Properties predicted by machine learning for real and hypothetical materials (not first-principles results)

When glassy Si₀.₈₃Zr₀.₁₇O₁.₆₈₇N₀.₂₀₉ is calculated with ML-r2SCAN+rVV10 (remark: a learned potential made the glass), the density is 2.8 g/cm^3. We ran ML-DFT-r2SCAN on monoclinic YNbO₄ (space group C2/m) and found that its high-frequency dielectric constant ε_∞ (r2SCAN) is 4.0. When S on N's site in WN2 (space group P63/mmc) is calculated with ML-DFT-HSE06 (remark: further charges may be stable), the charge-state transition level (0/-) referenced to the VBM is 1.7 eV. We ran ML-DFT-r2SCAN on rhombohedral SrSc₁₇B₃₆ (space group R3̄m) and found that its B_0 is 186 GPa.